Crystal; Symmetry; System; Method; Remark; Result
Ag(001)/YAlO3(010) interface; -; -; ML-r2SCAN+rVV10 with HSE06 band edges; -; E_c − E_F at the interface 4.17 eV
Na3InF6 (sodium hexafluoroindate); P-31c, no. 163; -; ML-r2SCAN and r2SCAN+rVV10; -; ε_∞ 1.93
Zr5IrAl3; Pm, no. 6; (010) slab; ML-r²SCAN; -; E_vac − E_F 4.08 eV
Rb2ZrH6; Ama2, no. 40; -; ML-r²SCAN; -; estimated E_g 3.48 eV
Tl2InTaS5; Pc, no. 7; -; ML-r²SCAN; -; bulk modulus K 28.8 GPa
Ba3Au2Zn2; Immm, no. 71; (011) slab; ML-r²SCAN; -; γ_surf 0.48 J m-2
In9Sn2Bi; Pmmn, no. 59; (201) slab; ML-RPBE; -; γ_surf 0.15 J m-2
F-43m CdSe(110)/Pm-3m SrTiO3(110) junction; -; -; ML-r2SCAN+rVV10; this method failed a lab check; work of separation per unit area 0.71 J m-2
Bi4O3(BO3)2; P21/c, no. 14; -; ML-r²SCAN; -; effective hole mass 3.6 m_0
Mn2Ni9Te; P4/mmm, no. 123; (102) slab; ML-r²SCAN; -; γ_surf 1.78 J m-2
PtIn2 on Cd2SeTe(001); -; -; ML-r²SCAN; -; specific interfacial energy 0.72 J m-2
BeGeAsP; I212121; (012) surface, from the bulk band edges; ML-r²SCAN; -; IP 5.27 eV
Au(001)/Ca-terminated CaZrO3(010) interface; -; -; ML-r2SCAN+rVV10 with HSE06 band edges; -; E_c − E_F at the interface 2.83 eV
Ba3ScInTe6; R-3c; -; ML-r2SCAN+rVV10; -; estimated E_g 1.18 eV
junction between Zn0.125Cd0.875S0.125Se0.875 and Si0.71875Ge0.21875Sn0.0625 on GaAs(001); -; -; ML-HSE06 + SOC; this method failed a lab check; conduction band offset ΔE_c (positive if lower in Zn0.125Cd0.875S0.125Se0.875) 0.30 eV
Sr2MnTeO6; P21/c, no. 14; -; ML-HSE; -; ε_∞ 3.75
Ge–Te–Se glass (55 at.% Ge, 20 at.% Te and 25 at.% Se); -; -; ML-r2SCAN+rVV10; a learned potential made the glass; dens. 5.15 g/cc
Fm-3m CaO(100)/Cmcm HfSi2(010) junction; -; -; ML-r2SCAN+rVV10; this method failed a lab check; work of separation per unit area 1.41 J m-2
Cd4MgS5; I-4, no. 82; -; ML-r²SCAN; -; ε_∞ (r2SCAN) 5.05
Nb3Ga on GaN(000-1); -; -; ML-r²SCAN; -; specific interfacial energy 0.49 J m-2
Sc4P3As; Cmmm; -; ML-r²SCAN; -; unscreened plasma frequency 2.47 eV
Sr3Au–a-SiO2 interface; -; -; ML-r²SCAN; a learned potential made the glass; W_sep (unrelaxed) 2.56 J m-2
AlCd2CuAs4S7; P-1, no. 2; -; ML-r2SCAN+rVV10; -; bulk modulus K 35.5 GPa
ZnGa3Se5; Pm, no. 6; -; ML-HSE; -; estimated E_g 1.88 eV
MgP3Te6; R3m, no. 160; (01-15) slab; ML-RPBE; -; DFT (RPBE) adsorption energy for H* -0.01 eV
Mg2NiSe2S; Cmc21, no. 36; -; ML-HSE06+D3; -; estimated E_g 2.35 eV
F-43m BP(111)B/Fm-3m HfO2(110) junction; -; -; ML-r2SCAN+rVV10; this method failed a lab check; work of separation per unit area 1.99 J m-2
LaZn4Ga7O16; P-1, no. 2; Ga and Zn on each other's sites, charge: 0; ML-r²SCAN; -; antisite pair formation energy (nearby sites) 0.19 eV
Ag–Te–Se glass (28 at.% Ag, 50 at.% Te and 22 at.% Se); -; -; ML-r2SCAN with HSE06's shift; "a learned potential made the glass; this method failed a lab check"; estimated Tauc bandgap E_g 0.41 eV
Fm-3m Au(111)/P-1 CaGe2O5(100) junction; -; -; ML-r2SCAN+rVV10; this method failed a lab check; work of separation per unit area 0.67 J m-2
HfAlTiBaOx glass (Hf:Al:Ti:Ba = 41:35:18:6); -; -; ML-r2SCAN with HSE06's shift; "a learned potential made the glass; this method failed a lab check"; estimated Tauc bandgap E_g 4.39 eV
TiHfTaOx glass (Ti:Hf:Ta = 64:33:3); -; -; ML-r2SCAN+rVV10; a learned potential made the glass; E_form -3.43 eV atom⁻¹